Compound  Functional  Remark  Work of separation per unit area [J/m²]
film of Fm-3m MgSe (100) on R3m InSe (0001)  ML-r²SCAN+rVV10  this method failed a lab check  0.27